# Properties predicted by machine learning for materials that may not exist

crystal	space group	functional	valence spin splitting [meV]
ordered Ba0.5Ca0.5Se	R3m, rhombohedral	ML-r²SCAN with spin–orbit coupling	0.0
C20H13Br2P	P-1, triclinic	ML-r²SCAN with spin–orbit coupling	0.0
ScCaCF	R-3m, rhombohedral	ML-r²SCAN with spin–orbit coupling	0.0
C6H5Cl2NaO4S	P2_1/c, monoclinic	ML-r²SCAN with spin–orbit coupling	0.0
Si4Li6N10	P2_1/c, monoclinic	ML-r²SCAN with spin–orbit coupling	0.0
Ga2Sr3As2Se4O15	P1, triclinic	ML-r²SCAN with spin–orbit coupling	2.0
Cu2Na4S3	I4_1/a, tetragonal	ML-r²SCAN with spin–orbit coupling	0.0
AuRbI2	R-3m, rhombohedral	ML-r²SCAN with spin–orbit coupling	0.0